These calculated values have been blurred a little, so none is exact

TiO2, interstitial Ag in charge state +2, anatase, unpaired electrons: 1 by approximate HSE06 -> kinetic barrier to long-range diffusion (in all three dimensions) 1.09 eV
Rh (Fm-3m), Si_Rh + V_Rh complex, fcc by approximate r2SCAN -> migration barrier (in all three dimensions) 1.57 eV
C (Fd-3m), interstitial B in the -1 charge state, diamond-cubic, unpaired electrons: 2 by approximate HSE06 -> migration enthalpy (in all three dimensions) 4.31 eV
ZnO (P63mc), mobile interstitial Na with charge +1, wurtzite by approximate HSE06 -> migration barrier (within the (0 0 1) plane) 0.81 eV
Si, mobile interstitial Cu with charge 0, diamond-cubic, unpaired electrons: 1 by approximate r2SCAN (remark: At the lowest form or the saddle a carrier is only weakly bound, and spreads over much of the supercell) -> migration barrier (in all three dimensions) 0.24 eV
ZnSe (F-43m), interstitial Ga diffusion, zinc-blende, charge +1 by approximate r2SCAN -> migration barrier (in all three dimensions) 1.03 eV
ZrO2 (P21/c), vacancy-mediated In diffusion, monoclinic, on Zr's site, paired with a vacancy of Zr, charge -5 by approximate HSE06 (remark: The guest and the vacancy have formal charges of one sign, so they may repel, and be kept together only by the definition) -> kinetic barrier to long-range diffusion (along [0 0 1]) 2.35 eV
SiC (P63mc), migration of interstitial Cl, 4H, charge +1 by approximate r2SCAN -> energy barrier for diffusion (excluding formation) (within the (0 0 1) plane) 1.79 eV
Al2O3, interstitial F atoms [-1], corundum by approximate r2SCAN -> activation energy for migration (in all three dimensions) 1.85 eV
BeO (P63mc), O-site N with an adjacent O vacancy in charge state +1, wurtzite by approximate r2SCAN -> migration energy (within the (0 0 1) plane) 2.5 eV
AlN, diffusing Ag interstitials in charge state +1, wurtzite by approximate r2SCAN -> migration energy (within the (0 0 1) plane) 0.6 eV
YOF (R-3m), interstitial Sb atoms [+5], rhombohedral by approximate r2SCAN (remark: r2SCAN's barrier changed by +0.55 eV from the smaller supercell to the larger, so it may not be converged in the cell's size; In r2SCAN a form with the displaced host atom further from the guest, or the host further rearranged, lies up to 0.5 eV below the lowest compact form; In r2SCAN the search met a form with two or more host atoms on other elements' sites, 2.2 eV under the path's top; The r2SCAN search in 96 sites also met a path whose top is at only about 1.3 eV; The lowest form's or the saddle's largest moves, in the smaller cell and then in HSE06, add up to over 0.8 Å, so HSE06's value is less sure) -> long-range migration barrier (within the (0 0 1) plane) 2.57 eV
GeO2 (P3121), Sn_i in the +4 charge state, α-quartz by approximate r2SCAN (remark: r2SCAN's barrier changed by -0.35 eV from the smaller supercell to the larger, so it may not be converged in the cell's size) -> rate-limiting migration barrier (along [0 0 1]) 0.53 eV
GaSb, P on interstitial sites [+1], zinc-blende by approximate r2SCAN -> rate-limiting migration barrier (in all three dimensions) 0.71 eV
HfO2 (Pca21), vanadium migration by the interstitial mechanism, polar orthorhombic, charge +2, unpaired electrons: 3 by approximate HSE06 (remark: r2SCAN's barrier changed by +0.32 eV from the smaller supercell to the larger, so it may not be converged in the cell's size) -> migration barrier along [0 0 1] 3.15 eV
La2O3 (P-3m1), fluorine migration by the vacancy mechanism, hexagonal, on O's site, paired with a vacancy of O, charge +1 by approximate r2SCAN (remark: At the highest saddle the closed shell isn't the lowest electronic state; In r2SCAN a state with 2 unpaired electrons is lower at the lowest form or the saddle, and no path was calculated in it) -> migration barrier (within the (0 0 1) plane) 2.17 eV
Ni (Fm-3m), zinc hopping via vacancies, fcc, on Ni's site, paired with a vacancy of Ni by approximate r2SCAN -> diffusion barrier (in all three dimensions) 1.57 eV
hafnon, HfSiO4, In atom at an interstitial site, q = +3 by approximate r2SCAN -> migration barrier (along [0 0 1]) 0.19 eV
bcc W, interstitially diffusing H by approximate r2SCAN -> rate-limiting migration barrier (in all three dimensions) 0.36 eV
BN, Ca_B with a neighbouring V_B, q = -4, zinc-blende by approximate HSE06 -> diffusion barrier (in all three dimensions) 4.02 eV
litharge-type SnO, diffusing N interstitials in the -1 charge state by approximate r2SCAN (remark: In r2SCAN a form with the displaced host atom further from the guest, or the host further rearranged, lies up to 0.5 eV below the lowest compact form) -> hopping barrier for long-range diffusion (within the (0 0 1) plane) 1.66 eV
GaAs, Si_Ga + V_Ga complex [-2], zinc-blende by approximate r2SCAN -> long-range migration barrier (in all three dimensions) 2.45 eV
bixbyite Sc2O3, interstitial C atoms [+4] by approximate r2SCAN -> diffusion barrier (in all three dimensions) 1.28 eV
CdTe (F-43m), Cl(i) [+1], zinc-blende by approximate r2SCAN -> rate-limiting migration barrier (in all three dimensions) 0.15 eV
BAs (F-43m), Sn substituting B and migrating via a B vacancy carrying total charge -2, zinc-blende by approximate HSE06 (remark: The r2SCAN search in 216 sites also met a path whose top is at only about 3.6 eV) -> migration barrier (in all three dimensions) 3.82 eV
fluorite CaF2, Zr_int in charge state +2, unpaired electrons: 2 by approximate HSE06 (remark: r2SCAN's barrier changed by -0.58 eV from the smaller supercell to the larger, so it may not be converged in the cell's size; The lowest form's or the saddle's largest moves, in the smaller cell and then in HSE06, add up to over 0.8 Å, so HSE06's value is less sure) -> rate-limiting migration barrier (in all three dimensions) 2.87 eV
Si2N2O (Cmc21), interstitial Ta diffusion, orthorhombic, charge +2, unpaired electrons: 3 by approximate r2SCAN -> kinetic barrier to long-range diffusion (along [0 0 1]) 0.73 eV
AlAs, Sc_Al + V_Al complex [-3], zinc-blende by approximate r2SCAN -> migration barrier (in all three dimensions) 1.81 eV
HfZrO4 (Pc), +5 state of As atom at an interstitial site, ordered ferroelectric by approximate r2SCAN -> long-range migration barrier (along [1 0 0]) 2.51 eV
Ge (Fd-3m), interstitial Ru atom, q = 0, diamond-cubic, unpaired electrons: 2 by approximate HSE06 -> migration energy (in all three dimensions) 0.54 eV
In2O3 (Ia-3), Ca_In with a neighbouring V_In in the -4 charge state, bixbyite by approximate HSE06 (remark: The guest and the vacancy have formal charges of one sign, so they may repel, and be kept together only by the definition) -> migration enthalpy (in all three dimensions) 2.56 eV
wurtzite GaN, Ti interstitial carrying total charge +3, unpaired electrons: 1 by approximate r2SCAN -> migration enthalpy (within the (0 0 1) plane) 1.86 eV